Machine-learning estimates.

Compound; Symmetry; System; Functional; Remark; E(0/-) - E_VBM [eV]
CoHf2O5; Cmcm; Ge on O's site; ML-hybrid DFT (HSE06); further charges may be stable; 2.69
CuGa3As2Te2; P-4m2; C on As's site; ML-hybrid DFT (HSE06); further charges may be stable; 0.05
Sc2SiO5 (scandium oxyorthosilicate); Pnnm; point defect Sc_Si; ML-DD-RSH-CAM; further charges may be stable; 2.62
BeMgS2; I-42d; point defect Fe_Mg; ML-r²SCAN with HSE06 band edges; further charges may be stable; 3.68
Sn3O4 (tritin tetroxide); P4_2/mbc; point defect N_O; ML-hybrid DFT (HSE06); further charges may be stable; 0.58
AlAsHgSe; R3m; point defect C_As; ML-DD-RSH-CAM; further charges may be stable; 0.01
Li3SbO4 (lithium orthoantimonate); P2/c; point defect Cl_O; ML-r²SCAN with HSE06 band edges; further charges may be stable; 4.23
SiB3; Imma; Al on Si's site; ML-r²SCAN with HSE06 band edges; further charges may be stable; 1.13
As2BeGe; Pna2_1; point defect Cu_Be; ML-hybrid DFT (HSE06); further charges may be stable; 0.08
Au2P4Sr; Fddd; point defect Si_Sr; ML-hybrid DFT (HSE06); further charges may be stable; 0.79
Ca2Ge2O10SnTi; P-1; point defect V_Ge; ML-hybrid DFT (HSE06); further charges may be stable; 2.24
MoTe2; R-3m; N on Te's site; ML-hybrid DFT (HSE06); further charges may be stable; 0.49